Estimates, from a fitted model

NbHg$_{2}$B$_{2}$; ML-estimated Debye temperature; 397 K
The room-temperature ML-estimated θ_D of Mn$_{0.55}$Zn$_{3.45}$ comes to 353 K.